{"formula": "amorphous Ge14As13Te73", "xc": "ML-r²SCAN+D3", "remark": "a learned potential made the glass", "estimated band gap excluding tail states [eV]": 0.96}
{"formula": "a-Si0.44Al0.33Sc0.23O1.72", "xc": "ML-r2SCAN", "remark": "a learned potential made the glass", "estimated band gap (tail states included) [eV]": 4.29}
{"formula": "a-Si0.43Al0.39Y0.18O1.71", "xc": "ML-r2SCAN", "remark": "a learned potential made the glass", "estimated band gap (tail states included) [eV]": 4.56}
{"formula": "amorphous silicon tantalum oxynitride (Si0.86Ta0.14O1.307N0.508)", "xc": "ML-r2SCAN", "remark": "a learned potential made the glass", "estimated band gap (tail states included) [eV]": 2.49}